Calculated results with some random noise added

α-quartz SiO2, Ga on Si's site next to Sn on Si's site by approximate HSE06 -> 0/-1 thermodynamic level below the CBM 5.96 eV